| Formula | Symmetry | Functional | Estimated band gap [eV] |
|---|---|---|---|
| AuCsGa2 | #227 | ML-HSE06 | 0.00 |
| BaCuCrSe3 | P21/m | ML-HSE06 | 1.01 |
| LiKTiSe3 | Cmcm | ML-HSE06 | 1.19 |
| CaMg8NiO10 | #15 | ML-HSE06 | 5.38 |
| Ag4Ga2In10Pb3Zr5 | #55 | ML-HSE06 | 0.00 |
| CrNpO6Ti | #149 | ML-HSE06 | 2.72 |
| N4Sc2SnW | #111 | ML-HSE06 | 0.00 |
| Al2GeS4 | #15 | ML-HSE06 | 2.18 |